ML-r2SCAN+D3 gives a-As-S-Ge-Te (42 at.% S, 9 at.% Ge and 6 at.% Te, balance As) (remark: a learned potential made the glass) a formation energy of -0.05 eV/atom. ML-r2SCAN predicts that orthorhombic ThScNi (Ima2, #46) has a formation energy of -0.26 eV/atom. ML-r2SCAN+rVV10 gives orthorhombic RbLiUS$_{3}$ (Cmcm, #63) a hole mass of 8.1 m_e. ML-r2SCAN+rVV10 predicts that bilayer TiCl3 (group 151) (remark: this method failed a lab check) has a work of separation of 0.187 J/m². ML-r2SCAN+rVV10 predicts that the orthorhombic NpBr$_{3}$Cl (001) surface (Pmma, #51) has a surface energy of 0.11 J/m2. ML-r2SCAN+rVV10 with HSE06 band edges gives BeS(110) (F$\bar{4}$3m) on top of Sr$_{4}$P$_{2}$O(001) (I4/mmm) a valence offset (film less substrate) of -1.97 eV. ML-RPBE predicts that the tetragonal Mg$_{3}$AlNi$_{2}$ (100) surface (P4/mmm, #123) has an adsorption energy of H by RPBE of -0.36 eV. ML-r2SCAN+U gives Mg3PtO2(BO3)2 (Fdd2) (at 300 K) an isotopically pure lattice thermal conductivity of 13.6 W/(m K). ML-r2SCAN+rVV10 with HSE06 band edges gives polar orthorhombic hafnia-type ZrO$_{2}$(110) with an Os(0001) overlayer an electron barrier of 2.41 eV. an ML model of a dielectric-dependent hybrid + spin-orbit coupling gives the La$_{0.5}$Bi$_{0.5}$GaO$_{3}$/La$_{0.5}$Y$_{0.5}$ScO$_{3}$ heterojunction, (001) orientation, at the in-plane lattice constant of La$_{0.5}$Y$_{0.5}$Al$_{0.5}$Lu$_{0.5}$O$_{3}$ (remark: this method failed a lab check) an electron barrier from the first layer into the second of 1.69 eV. ML-r2SCAN predicts that triclinic MgZn$_{4}$Ga$_{2}$ (P$\bar{1}$, #2) has a plasma frequency of 7.03 eV. ML-r2SCAN gives palladium dissolved at low concentration in Cu a heat of solution from its element of -0.33 eV. an ML model of the study of a defect (r2SCAN+rVV10, against HSE06's band edges, with one trapped carrier's self-interaction removed) predicts that a lanthanum substitutional on strontium in orthorhombic Sr$_{5}$Sb$_{2}$O$_{2}$ (Ima2, #46) (remark: further charges may be stable) has a defect's formation energy in mid-gap, under the growth that favours it of -0.10 eV. ML-r2SCAN+rVV10 with HSE06 band edges gives YF$_{3}$(010) (Pnma) covered by Gd$_{2}$BiO$_{2}$(001) (I4/mmm) (remark: this method failed a lab check; 4f levels left out) an electron barrier of 2.88 eV. ML-HSE06 + spin-orbit coupling predicts that the In$_{0.375}$Ga$_{0.625}$As$_{0.125}$Sb$_{0.875}$/InGaSb (56.25% In) heterojunction, (001) orientation, at the in-plane lattice constant of InAs (remark: this method failed a lab check) has a hole barrier from the first layer into the second of -0.14 eV. ML-r2SCAN predicts that amorphous Si64Al23Ti13 oxide (remark: a learned potential made the glass) has a formation energy of -2.97 eV/atom.